Predictions of a model fitted to DFT for known or invented materials

[ML-r2SCAN+rVV10] Ni₄H₇ONICl (P-1, triclinic): hole effective mass mh* = 4 m_0
[ML-r2SCAN+rVV10] Cs₂LiP (Cmcm, orthorhombic): hole effective mass mh* = 3.1 m_0